Neural-network predictions

Crystal  Space group  Functional  ε2^inter(1 eV)
Y3ZrAl3Ge2  P-62m, hexagonal  ML-r2SCAN  24.6
Mo2BaZr6  P4_2/mnm, tetragonal  ML-r2SCAN  40.8
Si3CSbN  P-3m1  ML-r2SCAN  2.59
Cu2Ni3Au2  Cmmm  ML-r2SCAN  39.1
In3Te2S  P-6m2, hexagonal  ML-r²SCAN+rVV10  1.37
BaNi2Ge2  I4/mmm, tetragonal  ML-r2SCAN  16.9
Y2RhZn  Amm2, orthorhombic  ML-r2SCAN  41.6
ordered Hf0.75Ti0.25C  R3c, rhombohedral  ML-r2SCAN  26.3
LaZnAg4  Cmmm, orthorhombic  ML-r2SCAN  31.4
Ta6Mn5S18  P2/c, monoclinic  ML-r2SCAN  4.32
SrAl6V15  P-62m, hexagonal  ML-r2SCAN  37.2
Ag2HgSiO4  Fmm2, orthorhombic  ML-r2SCAN  1.13